Within ML-r2SCAN, SrMgZn4Al2 (R-3m) is found to have an imaginary part of the dielectric constant due to interband transitions at 0.5 eV of 67.
Ba2Al3Cu6SnAu2 (Cmmm) was studied in ML-r2SCAN, where its imaginary part of the dielectric constant due to interband transitions at 0.5 eV equals 71.
CaMo2B6 (No. 71) was studied in ML-r2SCAN, where its imaginary part of the dielectric constant due to interband transitions at 0.5 eV equals 48.
Fe3Mg (No. 139) was studied in ML-r2SCAN, where its imaginary part of the dielectric constant due to interband transitions at 0.5 eV equals 53.